Estimates from a network trained on simulations for materials that may not exist:

We ran ML-r²SCAN with HSE06's shift on glassy Ga$_{0.52}$Y$_{0.48}$O$_{1.5}$ (remark: a learned potential made the glass; this method failed a lab check) and found that its estimated Tauc gap is 4.40 eV.
When amorphous Hf73Al14Ta13 oxide is calculated with ML-r²SCAN with HSE06's shift (remark: a learned potential made the glass; this method failed a lab check), the estimated Tauc gap is 5.09 eV.